Within ML-r2SCAN, Mg5Al2 in No. 72 is found to have a transverse sound speed of 3.59 km/s. LaO(NO3) in No. 38 was studied in ML-r2SCAN, where its transverse sound speed equals 2.50 km/s. Within ML-r2SCAN, BaCo4As12 in No. 204 is found to have a transverse sound speed of 3.28 km/s. Cu4Ag4Mg in No. 139 was studied in ML-r2SCAN, where its transverse sound speed equals 1.92 km/s.